NaAg2CsCd4Co2Se8 in P-3m1 by ML-r2SCAN → cohesive energy 2.94 eV/atom
monoclinic NpSrLi2F8 in #5 by ML-r2SCAN → cohesive energy 5.19 eV/atom
monoclinic BeMn3TiLa in #12 by ML-r2SCAN → cohesive energy 3.75 eV/atom
tetragonal Zr2N2Po in #137 by ML-r2SCAN → cohesive energy 6.18 eV/atom
Pd2AgSi in I4/mmm by ML-r2SCAN → cohesive energy 4.22 eV/atom
BaY2S4 in Cm by ML-r²SCAN+rVV10 → cohesive energy 5.76 eV/atom
Ti2TaP2 in P4/mbm by ML-r2SCAN → cohesive energy 5.89 eV/atom
monoclinic Ce3AcK2O12 in #15 by ML-r2SCAN → cohesive energy 5.56 eV/atom